Q: What does ML-r2SCAN with HSE06 band edges give for a Na self-interstitial (Na<sub>i</sub>) in NaAgGa<sub>2</sub>O<sub>4</sub> (space group P-3m1, trigonal) (defect formation energy minimized over growth conditions) (remark: further charges may be stable)?
A: The defect formation energy E^f for a mid-gap Fermi level is 3.36 eV.

Q: What does ML-DFT-r2SCAN give for CaB4O8 (space group C2/c)?
A: The predicted bandgap energy is 3.91 eV.

Task: estimate the ML-DFT-r2SCAN result for a VB<sub>2</sub>/BAs(001) Schottky junction.
Answer: specific interfacial energy 2.06 J/m²

Task: estimate the ML-DFT-r2SCAN result for the ordered CdTe<sub>0.5</sub>Se<sub>0.5</sub> (001) surface (space group P-4m2, tetragonal).
Answer: ionization potential (IP) 5.61 eV

Q: What does ML-DFT-r2SCAN give for Ba<sub>2</sub>Ti<sub>3</sub>Te<sub>8</sub> (space group C2/m, monoclinic) (remark: without LO-TO splitting)?
A: The highest phonon wavenumber at q = 0 (without LO–TO splitting) is 235 cm^-1.

Task: estimate the ML-DFT-r2SCAN result for the CaSnSO<sub>6</sub> (0001) surface (space group P312, trigonal).
Answer: specific surface energy 0.89 J/m²

Task: estimate the ML-r2SCAN+rVV10 result for Ca<sub>2</sub>Mg<sub>4</sub>Ag<sub>6</sub>Se<sub>9</sub> (space group P3, trigonal).
Answer: electron band mass 0.202 m0

Q: What does ML-DD-RSH-CAM give for N on the Te site (NTe) in Ba<sub>3</sub>Te<sub>2</sub>O<sub>9</sub> (space group P6<sub>3</sub>/mmc, hexagonal) (remark: further charges may be stable)?
A: The E(0/-) - E<sub>VBM</sub> is 3.15 eV.

Task: estimate the ML-r2SCAN+rVV10 result for Pb(111) on top of ThO<sub>2</sub>(110) (remark: this method failed a lab check).
Answer: ideal work of separation (W<sub>sep</sub>) 0.62 J/m²

Task: estimate the ML-DFT-r2SCAN result for MgTi<sub>2</sub>Rh<sub>3</sub> (space group P4/mmm, tetragonal).
Answer: rigidity modulus 61 GPa

Task: estimate the ML-DFT-HSE06 result for Pu<sub>7</sub>CoPt<sub>3</sub>I<sub>18</sub>Cl<sub>6</sub> (space group Fdd2, orthorhombic).
Answer: ε<sub>∞</sub> 4.82

Task: estimate the ML-DFT-HSE06 result for HgSH (space group P21/c).
Answer: predicted bandgap energy 2.47 eV

Task: estimate the ML-DFT-r2SCAN result for SiO<sub>2</sub>–Nb<sub>2</sub>O<sub>5</sub>–In<sub>2</sub>O<sub>3</sub> glass (72.6 mol% SiO<sub>2</sub>, 17.2 mol% Nb<sub>2</sub>O<sub>5</sub>, 10.2 mol% In<sub>2</sub>O<sub>3</sub>) (remark: a learned potential made the glass).
Answer: static k value 7.9

Task: estimate the ML-DFT-r2SCAN result for the (021) surface of Sc2TaPt3Ga3 (space group Cmcm).
Answer: vacuum work function 3.94 eV

Task: estimate the ML-DFT-HSE06 result for a Se self-interstitial (Se<sub>i</sub>) in Lu<sub>2</sub>SeS<sub>2</sub> (space group C2/c, monoclinic) (remark: further charges may be stable).
Answer: E(+/0) - E<sub>VBM</sub> 0.42 eV

Task: estimate the ML-DFT-r2SCAN result for the AlSiGeN<sub>3</sub> (011) surface (space group Pm, monoclinic).
Answer: ionization potential (IP) 5.30 eV

Task: estimate the ML-r2SCAN+rVV10 result for CaSn<sub>5</sub>Se<sub>6</sub> (space group C2/m, monoclinic).
Answer: hole mass 0.135 m0

Q: What does an ML model of a learned potential give for Sc<sub>0.44</sub>Si<sub>0.36</sub>Mg<sub>0.11</sub>Sr<sub>0.09</sub>O<sub>0.94</sub>N<sub>0.42</sub> glass?
A: The dens. is 3.45 g/cm^3.

Task: estimate the ML-G0W0 with spin-orbit coupling result for B<sub>3</sub>PS<sub>3</sub> (space group C222<sub>1</sub>, orthorhombic).
Answer: predicted bandgap energy 2.56 eV

Q: What does ML-DFT-HSE06 give for CsBC<sub>3</sub>ClF<sub>9</sub> (space group P2<sub>1</sub>3, cubic)?
A: The predicted bandgap energy is 8.28 eV.

Q: What does ML-r2SCAN+rVV10 with HSE06 band edges give for single-layer SnS<sub>2</sub> in contact with 1T-TaS<sub>2</sub> (remark: this method failed a lab check)?
A: The n-SBH is 0.36 eV.

Q: What does ML-DFT-r2SCAN give for Bi<sub>2</sub>CuCoO<sub>6</sub> (space group P2<sub>1</sub>/m, monoclinic)?
A: The electron band mass is 2.54 m0.

Task: estimate the ML-DFT-HSE06 result for La<sub>2</sub>Cr<sub>3</sub>O<sub>12</sub> (space group Fddd, orthorhombic).
Answer: ε<sub>∞</sub> 3.45

Q: What does an ML model of a dielectric-dependent hybrid+SOC give for the β-Al<sub>1.25</sub>In<sub>0.5</sub>Ga<sub>0.25</sub>O<sub>3</sub>/β-Ga<sub>2</sub>O<sub>3</sub> heterojunction on β-Al<sub>1.25</sub>Ga<sub>0.75</sub>O<sub>3</sub>(010) (remark: this method failed a lab check)?
A: The band offset CBM(second layer) − CBM(first layer) is -0.32 eV.

Q: What does ML-HSE06+SOC give for the Ge<sub>0.03125</sub>Si<sub>0.96875</sub>/Pt<sub>0.65625</sub>Si<sub>0.34375</sub> heterojunction on Si(001) (remark: this method failed a lab check)?
A: The band offset VBM(first layer) − VBM(second layer) is -0.30 eV.

Task: estimate the ML-HSE06+SOC result for the Ge<sub>0.46875</sub>Sn<sub>0.53125</sub>/Ge<sub>0.5</sub>Si<sub>0.5</sub> heterojunction on Ge(110) (remark: this method failed a lab check).
Answer: band offset VBM(first layer) − VBM(second layer) 0.79 eV

Q: What does ML-r2SCAN+rVV10 give for a two-layer PtSiS slab (remark: this method failed a lab check)?
A: The interfacial work of separation is 0.429 J/m².

Task: estimate the ML-r2SCAN+rVV10 result for Te<sub>51</sub>Se<sub>18</sub>S<sub>16</sub>Si<sub>15</sub> glass (remark: a learned potential made the glass).
Answer: energy of formation -0.13 eV atom⁻¹

Task: estimate the ML-DFT-r2SCAN result for MgZr3C2N2 (space group P-4m2).
Answer: predicted bandgap energy 0.00 eV

Q: What does ML-DFT-PBEsol give for the (001) surface of CrPt (space group P4/mmm)?
A: The specific surface energy is 2.87 J/m².

Task: estimate the ML-DFT-r2SCAN result for YCu5O4 (space group Cm).
Answer: bulk modulus 91 GPa

Task: estimate the ML-DFT-r2SCAN result for CsCOF<sub>3</sub> (space group P2<sub>1</sub>/c, monoclinic).
Answer: high-frequency dielectric constant ε<sub>∞</sub> (r2SCAN) 2.03